# Machine-learning estimates for materials that may not exist

* amorphous Se57La37Mg6 oxide: ML-HSE06 (remark: a learned potential made the glass) estimated E<sub>g</sub> (with band tails) 4.7 eV